Neural-network predictions for materials that may not exist (not first-principles results)

We ran ML-DFT (r2SCAN) on Ba2In5Ir3 (Cmc2_1, No. 36) and found that its resistivity times mean free path is 24.5 ×10⁻¹⁶ Ω m².

We ran ML-r²SCAN+rVV10 on BaInNRu (Immm, No. 71) and found that its interband ε2 (2 eV) is 9.5.

We ran ML-DFT (r2SCAN) on Sr3Hf2TiO9 (P-3m1) and found that its hole mass (in the ab plane) is 1.98 m_e.

We ran ML-DFT (r2SCAN) on Co2Sn3Ti3 (P-62m, No. 189) and found that its resistivity times mean free path along best axis is 15.1 ×10⁻¹⁶ Ω m².

We ran ML-DFT (r2SCAN) on Sr2FeCu5Ni3Sn2 (C2/m) and found that its reflectance (550 nm) is 56.1 %.

We ran ML-r²SCAN+U on HfTiO4 (Pmma) (at 300 K) and found that its isochoric heat capacity is 2.77 MJ/(m³ K).

We ran ML-DFT (r2SCAN) on GaGd3O6 (Cmc2_1, No. 36) and found that its highest phonon frequency is 669 cm-1.

We ran ML-DFT (r2SCAN) on Al4O10Ru3S4Zr (I4/mmm, No. 139) (temperature: 300 K) and found that its heat capacity weighted anharmonic linewidth percent of frequency is 1.07.

We ran ML-r²SCAN+rVV10 on BiPdSn (P4/nmm, No. 129) and found that its interband ε2 (1.5 eV) is 32.8.

When NpO6V2 (C2/m, No. 12) is calculated with ML-hybrid DFT (HSE06), the predicted least direct gap is 2.22 eV.

We ran ML-r²SCAN+rVV10 on BiF7Tl4 (C2/m, No. 12) (temperature: 300 K) and found that its lattice thermal conductivity (c) is 0.58 W/(m K).

We ran ML-r²SCAN shifted to the HSE06 gap on N5ScZr3 (Cm, No. 8) and found that its birefringence at 589 nm is 0.209.